Neural-network predictions for possibly hypothetical materials (not calculations):

Within ML-RPBE, a (112)-oriented Fe₂Rh₄InGa surface in P4/mmm is found to have an adsorption energy of O by RPBE of 0.21 eV.

Within ML-r2SCAN meta-GGA, a (100)-oriented LaAu₃C₃ surface in Cm is found to have an adsorption energy of H by r2SCAN of -0.22 eV.

Within ML-BEEF-vdW, on RPBE's structures, the (11-20) surface of TlNiF6 in R-3 is found to have an adsorption energy of H by BEEF-vdW of -1.36 eV.

a (100)-oriented Y₂ZrAg₃P₆ surface in C222₁ was studied in ML-RPBE, where its adsorption energy of C by RPBE equals 3.17 eV.

a (110)-oriented Ba₆Pd₂O surface in C2/c was studied in ML-RPBE, where its adsorption energy of C by RPBE equals 3.34 eV.

a (112̄1)-oriented La₂PdCuSi₂ surface in P6̄m2 was studied in ML-RPBE, where its adsorption energy of H by RPBE equals -0.57 eV.

a (112̄0)-oriented NiRu₄P₃ surface in P6₃mc was studied in ML-RPBE, where its adsorption energy of Cl by RPBE equals -0.99 eV.

Within ML-r2SCAN meta-GGA, a (101)-oriented HfNbSb surface in Pnma is found to have an adsorption energy of O by r2SCAN of -3.13 eV.

Within ML-BEEF-vdW, on RPBE's structures, the (10-17) surface of Ti2CO in R-3m is found to have an adsorption energy of OH by BEEF-vdW of -1.66 eV.

Within an ML model of the study of adsorption in HSE06 (starting from r2SCAN's structures), the (10-14) surface of V2Re3Al in R-3m is found to have an adsorption energy of H by HSE06 of -1.04 eV.

Within ML-RPBE, a (112̄0)-oriented HfVGa₁₈Pt₄ surface in R3m is found to have an adsorption energy of O by RPBE of -0.94 eV.

Within ML-r2SCAN meta-GGA, a (001)-oriented Y₄PTeS₂ surface in P2/m is found to have an adsorption energy of OH by r2SCAN of -2.47 eV.

Within ML-r2SCAN meta-GGA, a (010)-oriented YFe surface in Cmcm is found to have an adsorption energy of H by r2SCAN of -0.84 eV.

a (103)-oriented MnNi₅ surface in P4/mmm was studied in ML-RPBE, where its adsorption energy of O by RPBE equals -0.18 eV.

a (0001)-oriented NiS₂ surface in P3̄m1 was studied in ML-RPBE, where its adsorption energy of OH by RPBE equals 1.36 eV.

a (001)-oriented CaNi₃₁ surface in I4/mmm was studied in an ML model of the study of adsorption in HSE06 (starting from r2SCAN's structures), where its adsorption energy of O by HSE06 equals -0.34 eV.

Within an ML model of the study of adsorption in HSE06 (starting from r2SCAN's structures), a (111)-oriented Al₈Si₃Ni₃Mo surface in Fmmm is found to have an adsorption energy of H by HSE06 of -0.60 eV.

Within ML-r2SCAN meta-GGA, the (100) surface of WMoB in P4/mbm is found to have an adsorption energy of CH3 by r2SCAN of -0.37 eV.

a (101)-oriented Zn₁₂Cu₄Ag₃Au surface in Pmmn was studied in ML-r2SCAN meta-GGA, where its adsorption energy of CH3 by r2SCAN equals 0.77 eV.

Within an ML model of the study of adsorption in HSE06 (starting from r2SCAN's structures), a (011̄2)-oriented Ca₂Hf₂MgCO₉ surface in R3̄ is found to have an adsorption energy of F by HSE06 of 0.67 eV.

Within ML-r2SCAN meta-GGA, a (110)-oriented V₂CoMo surface in Fm3̄m is found to have an adsorption energy of S by r2SCAN of -3.36 eV.

a (101̄)-oriented CsIr₃O₆ surface in C2/m was studied in an ML model of the study of adsorption in HSE06 (starting from r2SCAN+rVV10's structures), where its adsorption energy of H by HSE06 equals -1.09 eV.

Within ML-RPBE, a (010)-oriented Sc₄Pd₃Pt₂ surface in C2/m is found to have an adsorption energy of OH by RPBE of -1.63 eV.

a (201̄)-oriented Y₄V₂Ge₄Pt₁₄Rh₃ surface in C2/m was studied in ML-RPBE, where its adsorption energy of H by RPBE equals -0.50 eV.

The (2-1-13) surface of Pd15P2 in R-3 was studied in ML-r2SCAN meta-GGA, where its adsorption energy of O by r2SCAN equals 0.70 eV.

Within an ML model of the study of adsorption in HSE06+D4 (starting from r2SCAN's structures), a (117)-oriented Ta₅Ga₂Sr surface in Fmmm is found to have an adsorption energy of H by HSE06+D4 of -1.33 eV.

a (110)-oriented TaCr₄Sb₄ surface in I4/m was studied in ML-RPBE, where its adsorption energy of O by RPBE equals -0.14 eV.

The (105) surface of Sc4TaN5 in Immm was studied in an ML model of the study of adsorption in HSE06 (starting from r2SCAN's structures), where its adsorption energy of OH by HSE06 equals -1.47 eV.

a (111)-oriented La₂Pt₃AgSn₄ surface in P4̄m2 was studied in ML-RPBE, where its adsorption energy of OH by RPBE equals -0.79 eV.

The (010) surface of AlGa2As3 in Cc was studied in an ML model of the study of adsorption in HSE06 (starting from r2SCAN's structures), where its adsorption energy of C by HSE06 equals 4.33 eV.

a (100)-oriented Ti₃Ga₂Al surface in C2/c was studied in ML-RPBE, where its adsorption energy of N by RPBE equals -1.71 eV.

The (10-11) surface of Hf2BAl3 in R-3m was studied in an ML model of the study of adsorption in HSE06+D4 (starting from r2SCAN's structures), where its adsorption energy of OH by HSE06+D4 equals -1.90 eV.